Learned estimates of DFT results for known or invented materials (not calculations)

We ran ML-r²SCAN shifted to the HSE06 gap on triclinic Ca4Cr2Au2F21 (P1, triclinic) and found that its refractive index at 589 nm is 1.66. We ran ML-DFT (r2SCAN) on tetragonal SrLaAl2Zn4Sn2 (P4/nmm, tetragonal) and found that its Im(ε) at 633 nm is 28.2. We ran ML-r²SCAN+rVV10 on Rb3TlNp2S6 (C2/m) and found that its energy difference from the first conduction band to the next with the same spin is 0.02 eV. We ran ML-r²SCAN shifted to the HSE06 gap on monoclinic Cs2RbTlF6 (P2_1/m, monoclinic) and found that its νd is 59.8.